amorphous Fe₈₂Ta₁₈ / ML-r²SCAN (remark: a learned potential made the glass) / formation energy 0.13 eV/atom
rhombohedral Ga₂O₃(011̄2)/YScO₃(110) junction / ML-r2SCAN+rVV10 (remark: this method failed a lab check) / work of separation 2.21 J/m²